crystal; symmetry; theory; maximum energy harvesting figure of merit [GPa]
BeSnN2; Pna21; ML-r2SCAN; 4.91
BO4V; I-4, #82; ML-r2SCAN; 2.75
Ag2S3SnTeZn; Cm, #8; ML-r2SCAN+rVV10 and r2SCAN; 0.90
silver lanthanum sulfide AgLa5S8; F-43m, #216; ML-r2SCAN; 0.11
CoGeLi3O5; Pna2_1, #33; ML-r2SCAN; 10.44
LiInW3O8; P3m1; ML-r2SCAN+U; 2.86
CuFeGeTe4; I-4; ML-r2SCAN+rVV10 and r2SCAN; 0.17
Ca2O5Te; C2, #5; ML-r2SCAN; 5.02
Cs2Zr14P21Se22; Cm; ML-r2SCAN+rVV10 and r2SCAN; 0.29
nickel tungsten oxide Ni2WO5; C2, #5; ML-r2SCAN; 9.45
ordered CdTe0.5Se0.5; P-4m2, #115; ML-r2SCAN; 0.21
terbium iron oxide Tb3FeO6; Cmc2_1, #36; ML-r2SCAN; 1.12
Ac2Sn4GeO13; I-4; ML-r2SCAN; 5.42
CaS3Te; Pna2_1, #33; ML-r2SCAN+rVV10 and r2SCAN; 1.70
BaMg3ZrN4; P1; ML-r2SCAN; 2.36
lanthanum chromium tin sulfide La6CrSn2S14; P3, #143; ML-r2SCAN and PBEsol+U; 5.64